| Crystal | Symmetry | Case | Method | Remark | Result |
|---|---|---|---|---|---|
| amorphous Si45La29Ca20Lu6 oxynitride with 37% N | - | - | ML-r2SCAN+rVV10 | a learned potential made the glass | Young's modulus 95 GPa |
| olivine-type Mg2GeS4 | - | - | ML-hybrid DFT (HSE06) | - | high-frequency relative permittivity 4.80 |
| rhombohedral KPrS2 (10-14) deposited on bixbyite gadolinium oxide (110) | - | - | ML-r2SCAN+rVV10 | this method failed a lab check | separation work 0.99 J/m^2 |
| amorphous Si30Sb54Se16 | - | - | ML-r2SCAN with HSE06's shift | a learned potential made the glass; this method failed a lab check | estimated Tauc gap energy ET 0.36 eV |
| B3SbAs2 | Cmc21 | - | ML-r2SCAN+rVV10 | - | elastic shear modulus 115 GPa |
| Li in Mo at 450 K | - | - | ML-DFT (r2SCAN) | - | grain boundary segregation free energy -0.59 eV |
| R-3m RbDyO2(0001) on Fm-3m BaTe(100) | - | - | ML-r2SCAN+rVV10 | this method failed a lab check | separation work 0.15 J/m^2 |
| cubic CaF2 | - | Na_Ca | ML-DD-RSH-CAM | further charges may be stable | ε(-1/0) − Ev 3.51 eV |
| Al3 Cl1 Ge3 Li4 O12 | No. 218 | - | ML-DFT (r2SCAN) | - | elastic shear modulus 31.5 GPa |
| Ir | No. 225 | Ru at infinite dilution | ML-DFT (r2SCAN) | - | ΔH_sol (elemental solute reference) -0.16 eV |
| In4 O8 Ti1 | No. 12 | In_Ti | ML-hybrid DFT (HSE06) | further charges may be stable | ε(-1/0) − Ev 0.74 eV |
| hafnium oxide (010) (Pbca) deposited on monoclinic lanthanum oxyorthosilicate (100) | - | - | ML-r2SCAN+rVV10 with HSE06 band edges | - | VBO (film − the substrate) -0.26 eV |
| Zr0.6Si0.4O2–silicon interface | - | - | ML-r2SCAN with hybrid band edges | a learned potential made the glass; this method failed a lab check | CBO (insulator − the semiconductor) 1.57 eV |
| N21 Na1 P12 Tl2 | No. 19 | - | ML-hybrid DFT (HSE06) | - | estimated VBM–CBM gap 4.63 eV |
| CuBe2BO4 | I-42m | - | ML-DFT (r2SCAN) | - | ε_elec from r2SCAN 3.77 |
| BaNb6O16 | R32 | - | ML-HSE06+D3 | - | E_f -2.90 eV atom⁻¹ |